These notes report only estimates from a machine-learned model of what the named methods would give, not calculations or measurements. Some random noise has been added.

Within the surrogate HSE approximation, the binding energy (positive if they attract) (between neutral defects) for a Hf_i-N_S pair in 2H-MoS2 takes the value about 2.9 eV.
In the case of the Ti–Co complex (Ti<sub>Ga</sub>–Co<sub>i</sub>) in zinc blende GaP (#216), the pairing energy (positive if bound) for neutral defects from surrogate HSE is 1.3 eV.
The surrogate HSE value of the E_bind (neutral pair from neutral constituents, energy released on pairing) for the Cl_O–Au_Sc pair in cubic O3Sc2 (No. 206) is about 4.2 eV.
Applied to substitutional La on the W site next to substitutional Te on the Se site in 2H-WSe2, surrogate HSE gives the complex binding energy (energy cost of separating the pair) for neutral pair from neutral constituents as 0.28 eV.
The surrogate HSE prediction for the binding energy (positive if they attract) (between neutral defects) of a nearest-neighbor Pt_Ga–Ti_Ga pair in GaAs is 0.4 eV.
The surrogate HSE prediction for the E_b (positive if bound) for neutral pair from neutral constituents of interstitial Au next to interstitial Au in HfSiO4 (I41/amd) is 0.63 eV.
The surrogate HSE binding energy of the complex (neutral defects, energy cost of separating the pair) for a defect pair of a magnesium monovacancy and phosphorus at the magnesium position (V_{Mg}–P_{Mg}) in rock salt magnesium monoxide is 5.8 eV.
Property: pair binding energy (neutral charge states, negative if unbound); system: 1L-MoS2 containing a single hafnium atom replacing Mo and aluminum occupying one Mo site as nearest neighbours; surrogate HSE value: about 0.7 eV.
What does surrogate HSE give for the binding energy (positive if they attract) (between neutral defects) of P on O's site next to interstitial N in cubic Y2O3 (Ia-3)? 3.83 eV.
Question: For a zirconium atom occupying an aluminum lattice site next to interstitial cobalt in 2H-AlN, what is the pair binding energy (neutral defects, energy cost of separating the pair) in surrogate HSE? Answer: about 0.4 eV.
Within surrogate HSE, the neutral-pair binding energy for an extra lithium atom on the monolayer as a nearest neighbour of the Ag_W substitutional defect in 1L-WSe2 comes to 2.1 eV.
The entry for interstitial C next to interstitial Ru in cubic BAs (F-43m) records the surrogate HSE association energy for neutral defects (> 0 is attractive) as 2.4 eV.
Our surrogate HSE estimate of the complex binding energy (neutral defects, positive = bound) for Si on Hf's site next to interstitial Co in HfZrO4 (Pc, an ordered alloy) is 2.6 eV.
At the surrogate HSE level, the binding energy E$_{b}$ for neutral defects (positive if bound) for the Au$_\text{i}$–Nb$_\text{i}$ center in zinc-blende ZnSe (F$\bar{4}$3m) is 1.30 eV.
If surrogate HSE is used for interstitial Co next to interstitial Mo in wurtzite ZnO (P63mc), the resulting pair binding energy (isolated defects minus complex) for neutral pair from neutral constituents is about 2.0 eV.
